These calculated values have been blurred a little, so none is exact.

Q: What is the approximate HSE binding energy E_b (energy cost of separating the pair) for neutral defects for the (N_S–W_Mo) defect complex in molybdenite (MoS2) (P63/mmc, #194)? A: about 0.36 eV.
With approximate HSE, the binding energy E_b (energy cost of separating the pair) for neutral defects for the (B_Si–Cu_i) defect complex in diamond cubic Si is 1.4 eV.
Approximate HSE | the (Cd_In–Vac_P) defect complex in ZB InP | binding energy E_b (energy cost of separating the pair) for neutral defects | about 1.61 eV
Note on Y on Al's site next to Y on Al's site in alpha-Al2O3 (R-3c): binding energy E_b (energy cost of separating the pair) for neutral defects with approximate HSE is about -0.08 eV.
Evaluating the binding energy E_b (energy cost of separating the pair) for neutral defects for Al on Ga's site next to interstitial H in InGaZnO4 (P2/m, an ordered alloy) with approximate HSE gives about 0.1 eV.
The approximate HSE value of the binding energy E_b (energy cost of separating the pair) for neutral defects for the (F_O–Si_In) defect complex in bixbyite In2O3 is about -0.14 eV.
Density functional theory with approximate HSE puts the binding energy E_b (energy cost of separating the pair) for neutral defects for the (Ga_Mg–Ti_Mg) defect complex in rock salt MgO at about 0.18 eV.
